Neural-network predictions for real and hypothetical materials.

ML-r²SCAN run on monoclinic CoSi (C2/m), neutral Co vacancy (VCo), Co-rich conditions finished: E_f = 1.21 eV
ML-r²SCAN run on LaAlSn (P-62m), neutral Al vacancy, Al-rich finished: E_f = 0.53 eV
ML-r²SCAN run on CuMnTiS4 (Imma), neutral S vacancy, S-rich finished: E_f = 1.47 eV
ML-r²SCAN run on Ta2CoC3 (C2/m), neutral C vacancy, C-rich finished: E_f = 0.01 eV
ML-r2SCAN+rVV10 run on rhombohedral Al8Se9 (R-3m), neutral Se vacancy (VSe), Se-rich conditions finished: E_f = 2.95 eV
ML-r²SCAN run on monoclinic TeWS4O14 (Cm), neutral O vacancy (VO), O-rich conditions finished: E_f = 1.72 eV
ML-r²SCAN run on monoclinic Sc6SnAs3P2 (C2/m), neutral P vacancy (VP), P-rich conditions finished: E_f = 3.64 eV
ML-r²SCAN run on monoclinic GeSiB5 (C2/m), neutral Si vacancy (VSi), Si-rich conditions finished: E_f = 4.08 eV
ML-r²SCAN run on tetragonal Hf3TiO8 (P-4m2), neutral O vacancy (VO), O-rich conditions finished: E_f = 5.75 eV
ML-r²SCAN run on ScNb2C3 (C2/m), neutral C vacancy, C-rich finished: E_f = 0.14 eV
ML-r²SCAN run on tetragonal Ni6As (P4/mmm), neutral As vacancy (VAs), As-rich conditions finished: E_f = 2.57 eV
ML-r2SCAN+rVV10 run on BeZnSe2 (Pmn21), neutral Be vacancy, Be-rich finished: E_f = 3.72 eV
ML-r²SCAN run on tetragonal Al10Cd6Bi9C5 (I4/mmm), neutral Bi vacancy (VBi), Bi-rich conditions finished: E_f = 0.72 eV
ML-r²SCAN run on Sr2InTaO6 (P21/c), neutral Sr vacancy, Sr-rich finished: E_f = 9.86 eV
ML-r²SCAN run on FeRuGe3 (P-4c2), neutral Ru vacancy, Ru-rich finished: E_f = 2.27 eV
ML-HSE06 run on trigonal InGePO6 (P312), neutral O vacancy (VO), O-rich conditions finished: E_f = 4.69 eV
ML-r²SCAN run on tetragonal Zr4Ag3Au (P4mm), neutral Zr vacancy (VZr), Zr-rich conditions finished: E_f = 2.53 eV
ML-r²SCAN run on ScMo2Fe3Pd3 (Pbcm), neutral Fe vacancy, Fe-rich finished: E_f = 1.42 eV
ML-r²SCAN run on cubic Nb8ON7 (Fm-3m), neutral Nb vacancy (VNb), Nb-rich conditions finished: E_f = 0.26 eV
ML-r²SCAN run on tetragonal Li2CuPSe4 (I-4), neutral P vacancy (VP), P-rich conditions finished: E_f = 2.76 eV
ML-r²SCAN run on C8H7BrO (Cc), neutral Br vacancy, Br-rich finished: E_f = 2.19 eV
ML-r²SCAN run on V2PdAs (P63/mmc), neutral As vacancy, As-rich finished: E_f = 3.41 eV
ML-r²SCAN run on tetragonal Rb3PtH5 (P4/mbm), neutral Rb vacancy (VRb), Rb-rich conditions finished: E_f = 2.65 eV
ML-r²SCAN run on tetragonal Cu4GeP8 (I41/a), neutral Cu vacancy (VCu), Cu-rich conditions finished: E_f = 1.09 eV
ML-r2SCAN+rVV10 run on orthorhombic OS3 (Cmcm), neutral S vacancy (VS), S-rich conditions finished: E_f = 0.36 eV
ML-r2SCAN+rVV10 run on triclinic Na2Li6H24Ir4Pd (P1), neutral Li vacancy (VLi), Li-rich conditions finished: E_f = 2.64 eV
ML-r2SCAN+U run on BaBO3 (C2/c), neutral Ba vacancy, Ba-rich finished: E_f = 10.28 eV
ML-r²SCAN run on GdAuAg2 (Cmcm), neutral Au vacancy, Au-rich finished: E_f = 1.61 eV
ML-r²SCAN run on orthorhombic Rh2OTe (Immm), neutral Rh vacancy (VRh), Rh-rich conditions finished: E_f = -0.06 eV
ML-r²SCAN run on tetragonal BaAg2GeTe4 (I-42m), neutral Ba vacancy (VBa), Ba-rich conditions finished: E_f = 4.57 eV
ML-r2SCAN+rVV10 run on triclinic RuMo2Se4 (P-1), neutral Mo vacancy (VMo), Mo-rich conditions finished: E_f = 3.52 eV
ML-r²SCAN run on orthorhombic Sc3ZrCo4 (Cmmm), neutral Co vacancy (VCo), Co-rich conditions finished: E_f = 1.25 eV